| compound | method | remark | electron barrier [eV] |
|---|---|---|---|
| BiTi8O7(010)/t-HfO2(100) | ML-r2SCAN+rVV10 with HSE06 band edges | this method failed a lab check | 1.71 |
| CuAu3(110)/LiBr(100) | ML-r2SCAN+rVV10 with HSE06 band edges | this method failed a lab check | 3.13 |
| R-3m Sb(0001) on Fm-3m NiO(100) | ML-r2SCAN+rVV10 with HSE06 band edges | this method failed a lab check | 2.94 |
| Fd-3m YRh2(100) on I-42m Cu2CdSnTe4(101) | ML-r2SCAN+rVV10 with HSE06 band edges | this method failed a lab check | 0.20 |
| SrTl(110)/NaMgAs(001) | ML-r2SCAN+rVV10 with HSE06 band edges | this method failed a lab check | 0.39 |
| HfSi2(021)/t-ZrO2(001), coincidence cell 2 | ML-r2SCAN+rVV10 with HSE06 band edges | this method failed a lab check | 1.01 |
| Cmcm Zr3AlN(001) on C2/c LuNbO4(010) | ML-r2SCAN+rVV10 with HSE06 band edges | this method failed a lab check | 0.60 |
| Pd7Se2(10-1)/SrS(100) | ML-r2SCAN+rVV10 with HSE06 band edges | this method failed a lab check | 1.58 |
| Ni3B(010)/GdGaO3(001) | ML-r2SCAN+rVV10 with HSE06 band edges | this method failed a lab check; 4f levels left out | 2.62 |
| Im-3m Ta(110) on P4/nmm BiOBr(001) | ML-r2SCAN+rVV10 with HSE06 band edges | this method failed a lab check | -0.54 |
| Ti5Si4(001)/Sr3Sn2O7(100) | ML-r2SCAN+rVV10 with HSE06 band edges | this method failed a lab check | 0.03 |
| Pm-3m ZrRh3(110) on Fm-3m CrN(100) | ML-r2SCAN+rVV10 with HSE06 band edges | this method failed a lab check | 0.46 |
| Cmcm YGe3(001) on I-42d MgGeP2(110) | ML-r2SCAN+rVV10 with HSE06 band edges | this method failed a lab check | 0.93 |
| Pd(110)/hexagonal MoS2(0001) | ML-r2SCAN+rVV10 with HSE06 band edges | this method failed a lab check | 0.68 |
| Fm-3m PtIn2(110) on R-3c LaAlO3(0001) | ML-r2SCAN+rVV10 with HSE06 band edges | this method failed a lab check | 1.34 |
| Fm-3m Cu(100) on P31c Si3N4(10-10) | ML-r2SCAN+rVV10 with HSE06 band edges | this method failed a lab check | 4.17 |